Machine-learning estimates, not calculations

According to ML-r²SCAN+rVV10, Cmmm BiTi8O7(010) on R-3c Zr3O(10-11) has a work of separation per unit area of 2 J m-2.